| Crystal | Space group | Functional | Result |
|---|---|---|---|
| triclinic C7F11NOS | P-1, #2 | ML-r²SCAN+rVV10 | effective mass of holes 11 mₑ |
| Cu2PuCl6 | P21/c | ML-r²SCAN+U+rVV10 | effective mass of holes 7 mₑ |
| monoclinic Rb2Cu2US4 (rubidium copper uranium sulfide) | C2/m, #12 | ML-r²SCAN+rVV10 | effective mass of holes 1.9 mₑ |
| orthorhombic CaAgLaSe3 (calcium silver lanthanum selenide) | Cmcm, #63 | ML-r²SCAN | effective mass of holes 1.1 mₑ |
| Fe3Cu2Cl2O5 | Cmc21 | ML-r²SCAN+U | effective mass of holes 10 mₑ |
| BaMg14GeO16 | Pmmm | ML-r²SCAN+U | effective mass of holes 1.6 mₑ |
| orthorhombic CaAg2GeS4 | I222, #23 | ML-r²SCAN, averaged at 300 K, over all directions | avg. mh* 0.4 mₑ |
| Rb4Ag6S5 | Cm | ML-r²SCAN+rVV10 | effective mass of holes 1.4 mₑ |
| trigonal HgAs2O6 | P-31m, #162 | ML-r²SCAN | effective mass of holes 1.1 mₑ |
| rhombohedral Cs4CaMg3F12 (cesium calcium magnesium fluoride) | R-3m, #166 | ML-r²SCAN | effective mass of holes 15 mₑ |
| rhombohedral K4CdP2 (potassium cadmium phosphide) | R-3m, #166 | ML-r²SCAN+rVV10 | effective mass of holes 4 mₑ |
| WTeS | Cm | ML-r²SCAN+rVV10 | effective mass of holes 0.8 mₑ |
| Zn9Se5Cl8 | P4/mnc | ML-r²SCAN+rVV10 | effective mass of holes 1.5 mₑ |
| rhombohedral ZnWSiN4 | R3, #146 | ML-r²SCAN, averaged at 300 K, over all directions | avg. mh* 2.3 mₑ |
| monoclinic C14H13PO4S | P21, #4 | ML-r²SCAN+rVV10 | effective mass of holes 9 mₑ |
| monoclinic C16K13Br2ClO | P21/m, #11 | ML-r²SCAN+rVV10 | effective mass of holes 5 mₑ |
| triclinic C18H20B2N8 | P-1, #2 | ML-r²SCAN+rVV10 | effective mass of holes 7 mₑ |
| Cu2HfO4 | I41/a | ML-r²SCAN | effective mass of holes 6 mₑ |
| monoclinic Ca4Te2SeS | P2/m, #10 | ML-r²SCAN+rVV10 | effective mass of holes 0.6 mₑ |
| orthorhombic BaZn2N2 (barium zinc nitride) | Cmce, #64 | ML-r²SCAN | effective mass of holes 0.9 mₑ |
| monoclinic Tl3La2ScSe6 (thallium lanthanum scandium selenide) | C2/m, #12 | ML-r²SCAN+rVV10 | effective mass of holes 0.31 mₑ |
| SrAuSnF7 | C2/m | ML-r²SCAN | effective mass of holes 8 mₑ |
| orthorhombic AgBF4 | Pnma, #62 | ML-r²SCAN | effective mass of holes 17 mₑ |
| orthorhombic Hf2CdNi3O8 (hafnium cadmium nickel oxide) | Pccn, #56 | ML-r²SCAN | effective mass of holes 3.0 mₑ |